Machine-learning estimates, not calculations

α-stannous oxide, Y(Sn)–Li(i) pair by estimated HSE -> binding energy (positive if they attract) (Y_Sn(+1) + Li_i(+1) + 2 e⁻ → Y_Sn–Li_i(0)) -0.26 eV
monoclinic hafnium dioxide [P2_1/c], Hf(i)–Ni(i) pair by estimated HSE -> binding energy (positive if they attract) (Hf_i(+4) + Ni_i(+1) → Hf_i–Ni_i(+5)) -0.84 eV
anatase (titania), F(O)–Cl(i) pair by ML-HSE (remark: shallow levels aren't counted) -> transition level below conduction band (+1/0) 0.57 eV
cubic scandium(III) oxide, complex of Sn on the Sc site and the vanadium interstitial by ML-estimated HSE -> binding energy (positive if they attract) (Fermi level at mid-gap) -0.43 eV
GeO2 [P42/mnm], Cd migration by the interstitial mechanism, rutile, charge +2 by ML-estimated HSE -> migration barrier 0.31 eV
2H-MoS2 [P63/mmc], Nb on Mo's site next to a vacancy of Mo by estimated HSE -> binding energy (positive if they attract) (Nb_Mo(-1) + v_Mo(0) → Nb_Mo–v_Mo(-1)) 0.21 eV
quartz (silicon dioxide) [P3_221], S(O)–Sb(Si) pair by estimated HSE (remark: shallow levels aren't counted) -> transition level above valence band (0/-1) 4.7 eV
hafnium zirconate [Pc], C(Zr)–Cu(i) pair, an ordered alloy by ML-HSE (remark: shallow levels aren't counted) -> transition level below conduction band (+2/+1) 3.11 eV
rutile stannic oxide, Zr(Sn)–Cu(i) pair by surrogate HSE (remark: shallow levels aren't counted) -> transition level above valence band (+3/+2) 0.25 eV
cubic gallium(III) arsenide, Li(Ga)–Nb(Ga) pair by ML-predicted HSE -> binding energy (positive if they attract) (between neutral defects) 2.01 eV
alpha-Al2O3 [R-3c], Be on Al's site next to interstitial Cu by ML-predicted HSE -> binding energy (positive if they attract) (Be_Al(-1) + Cu_i(-1) → Be_Al–Cu_i(-2)) 0.29 eV
β-Si3N4 [P63/m], Re on Si's site next to Sc on Si's site by ML-predicted HSE (remark: shallow levels aren't counted) -> transition level above valence band (+1/0) 1.56 eV
beta-gallia [C2/m], complex of Mo on the Ga site and the vanadium interstitial by ML-predicted HSE -> binding energy (positive if they attract) (Mo_Ga(0) + vanadium_i(+2) → Mo_Ga–vanadium_i(+2)) 0.3 eV
wurtzite BeO [P63mc], Cu on Be's site next to a vacancy of Be by ML-predicted HSE (remark: shallow levels aren't counted) -> transition level above valence band (0/-1) 1.87 eV
CuAu-type GaInAs2, Nb(In)–W(In) pair, an ordered alloy by ML-predicted HSE -> binding energy (positive if they attract) (between neutral defects) 0.19 eV
cubic indium sesquioxide, Hf(In)–Co(i) pair by ML-estimated HSE -> binding energy (positive if they attract) (Fermi level at the host's own trapped hole's level) -1.39 eV
w-aluminium nitride, Cd(Al)–Ga(Al) pair by ML-predicted HSE -> binding energy (positive if they attract) (Fermi level at the valence band's top) 0.04 eV
zincite (zinc(II) oxide), Ca(Zn)–Ga(Zn) pair by ML-HSE -> binding energy (positive if they attract) (Ca_Zn(0) + Ga_Zn(+1) → Ca_Zn–Ga_Zn(+1)) 0.05 eV
c-elemental silicon, Fe(i)–Fe(i) pair by surrogate HSE (remark: shallow levels aren't counted) -> transition level above valence band (+1/0) 0.73 eV
4H-carborundum [P6_3mc], Be(Si)–N(i) pair by estimated HSE -> binding energy (positive if they attract) (Be_Si(-1) + N_i(0) → Be_Si–N_i(-1)) 2.4 eV
zinc-blende cadmium(II) telluride [F-43m], interstitial Sb diffusion, singly positive by estimated HSE -> migration barrier 0.6 eV
InGaZnO4 [P2/m], La on In's site next to a vacancy of Zn, an ordered alloy by estimated HSE -> binding energy (positive if they attract) (Fermi level at mid-gap) 0.22 eV
diamond-cubic germanium [Fd-3m], Na(Ge)–Co(i) pair by ML-predicted HSE -> binding energy (positive if they attract) (between neutral defects) 1.8 eV
bixbyite yttrium(III) oxide, Mg(Y)–N(O) pair by surrogate HSE (remark: shallow levels aren't counted) -> transition level above valence band (+2/+1) 1.9 eV
wurtzite gallium(III) nitride, Re(Ga)–N(i) pair by ML-estimated HSE (remark: shallow levels aren't counted) -> transition level below conduction band (+2/+1) 2.15 eV
zinc-blende ZnS [F-43m], interstitial Pt diffusion, net charge 0 by estimated HSE -> migration barrier 0.81 eV
hexagonal boron nitride [P6_3/mmc], interstitial Cu diffusion, doubly positive by estimated r²SCAN -> migration barrier 0.23 eV
carbon [Fd-3m], Au(C)–Cl(i) pair by ML-predicted HSE -> binding energy (positive if they attract) (Au_C(-2) + Cl_i(0) → Au_C–Cl_i(-2)) 3.52 eV
baddeleyite (zirconium oxide), In(Zr)–Mg(Zr) pair by ML-estimated HSE -> binding energy (positive if they attract) (In_Zr(0) + Mg_Zr(+1) → In_Zr–Mg_Zr(+1)) 0.79 eV
sinoite (disilicon dinitride oxide), N(Si)–V(Si) pair by ML-predicted HSE (remark: shallow levels aren't counted) -> transition level below conduction band (+2/+1) 6.39 eV
zircon-type ZrSiO4 [I4_1/amd], interstitial Zn diffusion, doubly positive by ML-estimated r²SCAN -> migration barrier 0.07 eV
rhombohedral lanthanum aluminum oxide [R-3c], interstitial N diffusion, singly positive by ML-HSE -> migration barrier 1.56 eV